Estimates only: a machine-learned model predicted what each named method would give, and no value below is a calculation or measurement. Some random noise has been added.

For the association energy (energy released on pairing, with all species neutral) of the Ti interstitial directly beside Cd at a site normally held by Si in Si, ML-estimated HSE06 yields about 2.42 eV.
Note on the first-neighbour pair formed by Li at a site normally held by Si and Mg occupying one Si site in Si (Fd-3m) (remark: all defects neutral): pair binding energy with ML-estimated HSE06 is about 2.12 eV.
Result for a vacancy whose nearest neighbours include one Bi and one Be in Ge, ML-estimated HSE06 level, total binding energy (energy released on assembling the neutral cluster from isolated neutral defects): about 2.52 eV.
System: vanadium on a host lattice site immediately neighbouring a single Sb atom replacing Si in silicon; functional: ML-estimated HSE06; defect binding energy (pair and separate parts all uncharged, positive means bound): about 1.25 eV.
In the ML-estimated HSE06 description of a vacancy decorated with one As and two Sn on adjacent substitutional sites in silicon, the overall cluster binding energy (all species neutral, positive when more stable than the fully separated parts) is 3.6 eV.
Evaluating the neutral complex binding energy for the first-neighbour pair formed by a single C interstitial and the Si_O substitutional defect in Cu2O (Pn-3m) with ML-estimated HSE06 gives 1.34 eV.
ML-estimated r2SCAN puts the interface segregation energy (lowest-energy interface site minus semiconductor bulk site) for As on the Si sublattice at the HfN (rock salt)/SiGe(110) interface (remark: an idealized interface) at -1.5 eV.
The relaxed adhesion energy (work per area to split the interface, minimized over which surface keeps the impurity) that ML-estimated r2SCAN+rVV10 assigns to Ta(110) deposited over O impurities at 8.8e14 cm⁻² on N-ended ε-Fe2N-type Ta2N(-12-11) (remark: this method has passed no lab check, and failed one on pairs that react) is 2.3 J/m2.
Note that the ML-estimated HSE06 binding energy (cost of moving the two defects far apart, all species neutral) for the Ta_i defect next to one Pt atom in an interstitial position in SiGe, ordered as zinc blende (the real alloy is random) is 1.14 eV.
We report the ML-estimated r2SCAN+rVV10 work of separation after relaxation for Al(111) deposited over N at a dose of 7.3e14 cm^-2 on MoSi2(001) (molybdenum disilicide structure) (remark: this method has passed no lab check, and failed one on pairs that react) as 1.8 J/m².
In this work, the pairing energy (isolated neutral defects minus neutral pair, positive if bound) for the nearest-neighbour configuration of the Mg-on-Zn substitution and H on the Te sublattice in ZnTe (F-43m) at the ML-estimated HSE06 level is about 0.47 eV.
Question: For interstitial F as a nearest neighbour of the Pd interstitial in silicon, what is the binding energy (energy released when two neutral defects form a neutral pair) in ML-estimated HSE06? Answer: 0.9 eV.
At the ML-estimated r2SCAN level, the relaxed separation energy per unit area for the interface between Tl(0001) and OsB2(110) (ruthenium diboride structure) containing 12.7 S atoms per square nanometre (remark: not checked against measurements) is 0.6 J/m2.
